Properties predicted by machine learning for real and hypothetical materials (not calculations)

With ML-r2SCAN meta-GGA, we obtain for Nb3W2O12 (Pbcn) a modulus of rigidity of 38.9 GPa.